ML-DFT (r2SCAN) gives Mg<sub>2</sub>Ru<sub>5</sub>GeB<sub>2</sub> [No. 127] a root-mean-square Fermi velocity of 3.43 ×10⁵ m/s.
ML-DFT (r2SCAN) gives TiZnGa<sub>4</sub>Fe<sub>8</sub>Co<sub>5</sub> [No. 59] a root-mean-square Fermi velocity of 3.69 ×10⁵ m/s.
ML-DFT (r2SCAN) predicts that Sr<sub>2</sub>Pd<sub>2</sub>Pt<sub>15</sub> [No. 166] has a root-mean-square Fermi velocity of 3.19 ×10⁵ m/s.
ML-DFT (r2SCAN) gives MgPdZnIn [No. 47] a root-mean-square Fermi velocity of 11.9 ×10⁵ m/s.
ML-DFT (r2SCAN) gives Y<sub>8</sub>PdRh<sub>2</sub>Au [No. 15] a root-mean-square Fermi velocity of 1.91 ×10⁵ m/s.
ML-DFT (r2SCAN) predicts that LaNbVSb<sub>2</sub> [No. 119] has a root-mean-square Fermi velocity of 2.97 ×10⁵ m/s.
ML-DFT (r2SCAN) predicts that Zn<sub>19</sub>AlN<sub>5</sub> [No. 83] has a root-mean-square Fermi velocity of 8.4 ×10⁵ m/s.
ML-DFT (r2SCAN) gives Fe<sub>2</sub>NiRh<sub>3</sub> [No. 123] a root-mean-square Fermi velocity of 4.65 ×10⁵ m/s.
ML-DFT (r2SCAN) predicts that Ni<sub>5</sub>FeIn<sub>6</sub> [No. 65] has a root-mean-square Fermi velocity of 4.66 ×10⁵ m/s.
ML-DFT (r2SCAN) predicts that Mg<sub>6</sub>Al<sub>9</sub>Ag<sub>3</sub>Ge<sub>10</sub>Ir<sub>8</sub> [No. 160] has a root-mean-square Fermi velocity of 6.07 ×10⁵ m/s.
ML-DFT (r2SCAN) gives Cu<sub>7</sub>C<sub>3</sub> [No. 186] a root-mean-square Fermi velocity of 4.56 ×10⁵ m/s.
ML-DFT (r2SCAN) predicts that Sr<sub>2</sub>Ir<sub>3</sub>Zn<sub>5</sub> [No. 72] has a root-mean-square Fermi velocity of 3.53 ×10⁵ m/s.
ML-r2SCAN+U gives PbCuO<sub>3</sub> [No. 221] a root-mean-square Fermi velocity of 3.62 ×10⁵ m/s.
ML-DFT (r2SCAN) gives La4Pd3Sn [Pmm2] a root-mean-square Fermi velocity of 3.67 ×10⁵ m/s.
ML-DFT (r2SCAN) predicts that Zn<sub>6</sub>AuGe [No. 38] has a root-mean-square Fermi velocity of 10.8 ×10⁵ m/s.
ML-DFT (r2SCAN) predicts that ScRhPdPt [No. 47] has a root-mean-square Fermi velocity of 4.30 ×10⁵ m/s.